These calculated values have been blurred a little, so none is exact.

For the junction between AlAs₁₋ₓPₓ (x = 0.9375) and gallium phosphide, coherently strained to (110)-oriented GaP, approximate HSE06 + spin-orbit coupling gives the conduction band offset of GaP with respect to AlAs₀.₀₆₂₅P₀.₉₃₇₅ as 0.23 eV.
The approximate r2SCAN result for the metastable charge-state transition level (2-/-) referenced to the VBM of V_In-C_P in zinc blende InP (No. 216) (remark: C_P–v_In can rearrange into a lower defect) is about 0.83 eV.
Evaluating the minimum segregation energy for Ni in Au at 550 K with approximate r2SCAN gives 0.25 eV.
With approximate HSE06, the energy barrier for migration within the (0 0 1) plane for Zn migration by the vacancy mechanism in AlN (P63mc, wurtzite, on Al's site, paired with a vacancy of Al, charge -4) (remark: The guest and the vacancy have formal charges of one sign, so they may repel, and be kept together only by the definition) is about 2.2 eV.
Density functional theory with approximate r2SCAN+rVV10 with HSE06 band edges puts the Schottky barrier height for holes for a niobium-tin(110) [Pm-3n] contact on indium fluoride (10-14) [R-3c] (remark: this method failed a lab check: a barrier's change between two metals on one substrate) at 5.39 eV.
Our approximate r2SCAN estimate of the binding energy Eb for Cl_S× + Hᵢ′ -> (Cl_S–Hᵢ)′ (energy released on pairing) for Hᵢ-Cl_S in 2H-MoS₂ is 0.6 eV.
Using approximate r2SCAN+rVV10 with HSE06 band edges, we find that the conduction band offset of MgBe₂N₂ with respect to YPO₄ for the MgBe₂N₂(0001) [P-3m1]/yttrium phosphate (110) [I4₁/amd] interface is 1.44 eV.
The approximate r2SCAN with HSE06 band edges value of the Schottky barrier height for holes for the MnPt₃/3C-SiC(110) metal-semiconductor junction (remark: this method failed its lab check) is about 1.17 eV.
The value we adopt for the approximate r2SCAN three-dimensional migration energy of Sn diffusing interstitially in anatase TiO₂ (q=+4) (remark: In r2SCAN a form with the displaced host atom further from the guest, or the host further rearranged, lies up to 0.2 eV below the lowest compact form) is about 1.6 eV.
Estimated energy of the highest-lying transition state in which the impurity atom moves for diffusion of the Mg_Zn-V_Zn complex in zinc blende ZnTe (q=-2) (approximate r2SCAN): about 1.2 eV.
Turning to C_B-Al_B in h-BN, the approximate HSE06 binding energy Eb for neutral defects (energy released on pairing) amounts to about 0.56 eV.
The value we adopt for the approximate r2SCAN+rVV10 work of separation W_sep of trinickel silicide (100) [Pm-3m]/sodium azide (01-12) [R-3m] (remark: this method failed a lab check: work of separation) is 0.93 J m-2.
Approximate r2SCAN formation energy of a vacancy for Si migration by the vacancy mechanism in Ru (P63/mmc, hcp, on Ru's site, paired with a vacancy of Ru): 3.1 eV.
[approximate HSE06] The binding energy Eb for neutral defects (energy released on pairing) for Hᵢ-Be_C in cubic diamond (C) is 4.36 eV.
The binding energy Eb for neutral defects (energy released on pairing) for Si_Ge-F_O in alpha-quartz GeO₂ (No. 152), according to approximate HSE06, is about -0.15 eV.
The approximate r2SCAN data give the E_seg (relative to bulk Si₀.₇₅Ge₀.₂₅) for Pb substituting for Ge or Si at the Si/Si₀.₇₅Ge₀.₂₅(001) interface (areal density 0.83 × 10¹⁴ cm⁻²) (remark: the alloy is an ordered stand-in) as about -0.03 eV.
As for a Σ3(112) twin boundary in copper with one sulfur atom at interstitial position 1 and another replacing the host atom at the small-volume site, the segregation energy per defect with approximate r2SCAN comes out at -0.29 eV.
